This document contains no calculations or measurements, only machine-learned estimates of what each named method would give. Some random noise has been added.

Method: ML-estimated HSE06; property: cumulative binding energy; structure: a vacancy whose nearest neighbours include one Mg and two Al in Ge (remark: all defects neutral); value: 2.3 eV.
ML-estimated HSE06 | the first-neighbour pair formed by one Sc atom in place of a host Si atom and C at an interstitial site in silicon | pair binding energy (energy of the isolated neutral defects minus that of the neutral pair) | 2.5 eV
Going by ML-estimated HSE06, the binding energy (energy released when two neutral defects form a neutral pair) for a pair of adjacent defects in SiGe (F-43m) comprising one Ni atom in place of a host Ge atom and a single F interstitial should be 0.9 eV.
System: Ca at a site normally held by Si next to H at an interstitial site in SiGe, ordered as zinc blende (the real alloy is random) (remark: all defects neutral); functional: ML-estimated HSE06; binding energy: about 2.2 eV.
The ML-estimated HSE06 result for the interstitial binding energy (relative to the existing neutral cluster and a distant neutral interstitial, positive if bound) of Ge (Fd-3m) containing B at an interstitial site attached to the dopant-decorated vacancy Al3V is 4.8 eV.
The ML-estimated HSE06 value of the defect-defect binding energy for substitutional Mg on the Si site directly beside Zn at an interstitial site in SiGe (remark: all defects neutral) is 2.09 eV.
ML-estimated HSE06 pairwise binding energy for the Br-on-Ge substitution next to Sc occupying one Si site in SiGe (remark: all defects neutral): about 2.50 eV.
